V₄NiTe₄(201̄) slab (No. 8); ML-r2SCAN+rVV10; surface energy 0.3 J/m^2
Cu₄Mg₂Y(109) slab (No. 139); ML-DFT-r2SCAN; surface energy 1.2 J/m^2